| formula | symmetry | system | functional | remark | result |
|---|---|---|---|---|---|
| CsAlSiO4 | Pna21 | - | ML-DFT (r2SCAN) | - | hole mass 5.0 m_e |
| SbBr7 | Pnma | - | ML-r²SCAN+rVV10 | - | electron effective mass 1.06 electron masses |
| CaLaAuSi3 | Fmmm | - | ML-DFT (r2SCAN) | - | formation energy -0.78 eV per atom |
| AlAsSb (87.5% Sb)/In0.4375Al0.5625As0.875Sb0.125 heterojunction, coherently strained to (001)-oriented InP | - | - | ML-HSE06 with spin–orbit coupling | this method failed a lab check | electron barrier from the first layer into the second -0.35 eV |
| Fe3RhAl3Ge2 | P-62m, No. 189 | - | ML-DFT (r2SCAN) | - | shear modulus 58 GPa |
| thorium oxycarbonate (ThO(CO3)) | P-62c, No. 190 | interstitial oxygen, in the growth that favours it most | ML-r²SCAN with HSE06 band edges | further charges may be stable | formation energy with Fermi level in mid gap 1.45 eV |
| ScHf2Co9 | C2/m, No. 12 | - | ML-DFT (r2SCAN) | - | plasma frequency 2.96 eV |
| YVO4(100) with a CuZn(110) overlayer | - | - | ML-r²SCAN+rVV10 | this method failed a lab check | work of separation 0.61 J/m² |